Machine-learning estimates (not first-principles results).

Calculations on monoclinic La2O6ZnZr (P2_1/c) (at 300 K) with ML-r²SCAN yield a lattice thermal conductivity at a grain size of 100 nm of 2.2 W/(m K).
Calculations on monoclinic rubidium tetrachlorocobaltate (Rb2CoCl4) (P2) (at 300 K) with ML-r2SCAN+rVV10 yield a lattice thermal conductivity at a grain size of 100 nm of 0.4 W/(m K).